In0.125Ga0.875As/In0.625Al0.3125Ga0.0625P on InP(001) / ML-HSE06+SOC (remark: this method failed a lab check) / conduction band discontinuity ΔEc (positive if higher in In₀.₆₂₅Al₀.₃₁₂₅Ga₀.₀₆₂₅P): 0.6 eV
interface of In₀.₃₇₅Ga₀.₆₂₅As₀.₈₇₅Sb₀.₁₂₅ with Cd₀.₃₁₂₅Mg₀.₆₈₇₅S₀.₄₃₇₅Se₀.₅₆₂₅ on a (110) In₀.₈₇₅Ga₀.₁₂₅As substrate / ML-HSE06+SOC (remark: this method failed a lab check) / conduction band discontinuity ΔEc (positive if higher in Cd₀.₃₁₂₅Mg₀.₆₈₇₅S₀.₄₃₇₅Se₀.₅₆₂₅): 0.8 eV
interface of In₀.₁₈₇₅Al₀.₁₂₅Ga₀.₆₈₇₅As with In₀.₈₇₅Al₀.₁₂₅As₀.₀₆₂₅P₀.₉₃₇₅ on a (001) Si₀.₅Ge₀.₅ substrate / ML-HSE06+SOC (remark: this method failed a lab check) / conduction band discontinuity ΔEc (positive if higher in In₀.₈₇₅Al₀.₁₂₅As₀.₀₆₂₅P₀.₉₃₇₅): 0.0 eV
interface of In₀.₄₃₇₅Al₀.₅₆₂₅As₀.₆₂₅Sb₀.₃₇₅ with Al₀.₅Ga₀.₅As₀.₅Sb₀.₅ on a (001) Al₀.₅Ga₀.₅Sb substrate / ML-HSE06+SOC (remark: this method failed a lab check) / conduction band discontinuity ΔEc (positive if higher in Al₀.₅Ga₀.₅As₀.₅Sb₀.₅): 0.1 eV
Si0.59375Ge0.375Sn0.03125/Ge on Si0.0625Ge0.9375(110) / ML-HSE06+SOC (remark: this method failed a lab check) / conduction band discontinuity ΔEc (positive if higher in Ge): 0.2 eV
AlAs0.375P0.625/In0.25Ga0.75As on GaAs(001) / ML-HSE06+SOC (remark: this method failed a lab check) / conduction band discontinuity ΔEc (positive if higher in In₀.₂₅Ga₀.₇₅As): -0.1 eV
interface of Al₀.₃₁₂₅Ga₀.₆₈₇₅As₀.₉₃₇₅Sb₀.₀₆₂₅ with Ge₀.₆₈₇₅Si₀.₃₁₂₅ on a (001) Ge₀.₈₇₅Sn₀.₁₂₅ substrate / ML-HSE06+SOC (remark: this method failed a lab check) / conduction band discontinuity ΔEc (positive if higher in Si₀.₃₁₂₅Ge₀.₆₈₇₅): -0.3 eV
interface of Ga₀.₅Al₀.₅Sb with Cd₀.₄₃₇₅Mg₀.₅₆₂₅S₀.₃₇₅Se₀.₆₂₅ on a (001) InP substrate / ML-HSE06+SOC (remark: this method failed a lab check) / conduction band discontinuity ΔEc (positive if higher in Cd₀.₄₃₇₅Mg₀.₅₆₂₅S₀.₃₇₅Se₀.₆₂₅): -0.5 eV
interface of Al₀.₆₈₇₅In₀.₃₁₂₅P with Ga₀.₀₆₂₅Al₀.₉₃₇₅P on a (001) AlAs₀.₈₁₂₅P₀.₁₈₇₅ substrate / ML-HSE06+SOC (remark: this method failed a lab check) / conduction band discontinuity ΔEc (positive if higher in Al₀.₉₃₇₅Ga₀.₀₆₂₅P): -0.3 eV
In0.5Ga0.5As0.9375P0.0625/GaSb on GaSb(001) / ML-HSE06+SOC (remark: this method failed a lab check) / conduction band discontinuity ΔEc (positive if higher in GaSb): 0.8 eV
interface of GaSb₀.₅₆₂₅As₀.₄₃₇₅ with AlSb₀.₈₇₅As₀.₁₂₅ on a (001) InP₀.₂₅Sb₀.₇₅ substrate / ML-HSE06+SOC (remark: this method failed a lab check) / conduction band discontinuity ΔEc (positive if higher in AlAs₀.₁₂₅Sb₀.₈₇₅): 1.0 eV
interface of Zn₀.₉₃₇₅Mg₀.₀₆₂₅S₀.₂₅Se₀.₆₂₅Te₀.₁₂₅ with Ga₀.₃₁₂₅In₀.₆₈₇₅P on a (110) GaAs₀.₆₂₅P₀.₃₇₅ substrate / ML-HSE06+SOC (remark: this method failed a lab check) / conduction band discontinuity ΔEc (positive if higher in In₀.₆₈₇₅Ga₀.₃₁₂₅P): -0.2 eV
interface of In₀.₃₇₅Ga₀.₆₂₅As₀.₇₅P₀.₂₅ with Al₀.₂₅In₀.₇₅P on a (001) GaAs₀.₈₁₂₅P₀.₁₈₇₅ substrate / ML-HSE06+SOC (remark: this method failed a lab check) / conduction band discontinuity ΔEc (positive if higher in In₀.₇₅Al₀.₂₅P): 0.4 eV
interface of ZnSe₀.₈₁₂₅S₀.₁₈₇₅ with ZnSe on a (110) ZnSe substrate / ML-HSE06+SOC (remark: this method failed a lab check) / conduction band discontinuity ΔEc (positive if higher in ZnSe): 0.0 eV
interface of Al₀.₅In₀.₅As with Al₀.₃₇₅In₀.₆₂₅As on a (001) GaAs substrate / ML-HSE06+SOC (remark: this method failed a lab check) / conduction band discontinuity ΔEc (positive if higher in In₀.₆₂₅Al₀.₃₇₅As): -0.2 eV
interface of In₀.₁₂₅Ga₀.₈₇₅As₀.₅P₀.₅ with AlP₀.₆₂₅As₀.₃₇₅ on a (001) GaAs substrate / ML-HSE06+SOC (remark: this method failed a lab check) / conduction band discontinuity ΔEc (positive if higher in AlAs₀.₃₇₅P₀.₆₂₅): -0.3 eV